Surrogate-model predictions for possibly hypothetical materials (not first-principles results)

Calculations on PtAl$_{3}$ [#129] with ML-r²SCAN yield a predicted E$_{g}$ of 0.00 eV.
Calculations on Ba$_{3}$Pt$_{4}$Zn$_{7}$(31$\bar{2}$) [#12] with ML-r²SCAN yield a surface formation energy of 0.70 J/m2.
Calculations on Zr$_{3}$Pt$_{3}$ZnIn$_{2}$ [#38] with ML-r²SCAN yield a predicted E$_{g}$ of 0.00 eV.
With ML-r2SCAN+rVV10, we obtain for amorphous Nb$_{54}$Se$_{34}$Sn$_{12}$ (remark: a learned potential made the glass) a formation energy per atom of -0.42 eV/atom.